ML-r²SCAN predicts that the point defect V_{Hf}⁰ in Hf3AlCo6Si6 (Cm) (under hafnium-rich conditions) has a formation energy E_f of 3.75 eV.
ML-r²SCAN gives the point defect V_{N}⁰ in La8YSc7N16 (I4_1/amd) (under nitrogen-rich conditions) a formation energy E_f of 1.87 eV.
ML-r²SCAN gives the point defect V_{Sr}⁰ in SrNi2As2 (I4/mmm) (under strontium-rich conditions) a formation energy E_f of 3.42 eV.
ML-r²SCAN predicts that the point defect V_{Hf}⁰ in CsYLu12Hf2O21 (Cm) (under hafnium-rich conditions) has a formation energy E_f of 1.99 eV.